Learned estimates of DFT results for possibly hypothetical materials

Fe vacancy diffusion in FeAl2S4 (No. 121) (ion charge: 2, path: the easiest) was studied in ML-HSE06 on a learned potential's paths, where its activation barrier for hopping equals 1.1 eV.
H_i in CsSCN (No. 62) was studied in ML-HSE06 (remark: further charges may be stable), where its (+/0) level relative to the valence band maximum equals 2.7 eV.
Hf15Ga2MoS35 (No. 8) was studied in ML-HSE06, where its predicted band gap equals 1.1 eV.
Within ML-r²SCAN+rVV10, Cs2InAg2Te2Rh3S5 (No. 2) is found to have a hole effective mass m_h* of 1.5 m_e.
the TiN(001)/Ti-terminated Ti3SiC2(0001) (312 MAX structure) interface was studied in ML-r²SCAN+rVV10 (remark: this method failed a lab check), where its reversible work per unit area to separate the interface into two free surfaces equals 2.9 J m-2.
Dilute N_C in C (No. 194) was studied in ML-r²SCAN+rVV10, where its solution enthalpy referenced to the pure solute element equals 1.0 eV.
Within ML-HSE06 with spin–orbit coupling, the AlGaAs (Al content 31.25%)–InP heterointerface, (110) orientation, at the in-plane lattice constant of InP (remark: this method failed a lab check) is found to have a conduction band offset (InP relative to Al0.3125Ga0.6875As) of 0.0 eV.
Within ML-r2SCAN, a neutral Sc vacancy in ScSb2 (I4/mcm) (Sc-rich) is found to have an E_form of 3.2 eV.
Ti5Si3 on InP(001) was studied in ML-r2SCAN, where its interface energy E_int equals 0.0 J m-2.
amorphous 48.1La2O3–32.6SiO2–19.3HfO2 (mol%) was studied in ML-r²SCAN with HSE06's shift (remark: a learned potential made the glass; this method failed a lab check), where its predicted optical band gap (Tauc) equals 5.5 eV.
LaScCu10 (No. 47) was studied in ML-HSE06, where its predicted band gap equals 0.0 eV.
V4Rh2P (No. 227) was studied in ML-r2SCAN, where its predicted band gap equals 0.0 eV.
Within ML-PBEsol+U, EuCrTeSe6 (No. 163) (remark: without LO-TO splitting) is found to have a maximum zone-center phonon frequency (no LO-TO splitting) of 242 cm-1.
BiYO3 (No. 62) (at a temperature of 300 K) was studied in ML-r2SCAN, where its lattice thermal conductivity without isotope scattering equals 4 W m⁻¹ K⁻¹.
Within ML-r²SCAN+rVV10, amorphous In51Sn32Zr17 oxide (remark: a learned potential made the glass) is found to have a mass per unit volume of 6.5 g/cm^3.
Within ML-r²SCAN+rVV10, amorphous Al57Sc31Hf12 oxide (remark: a learned potential made the glass) is found to have a mass per unit volume of 4.3 g/cm^3.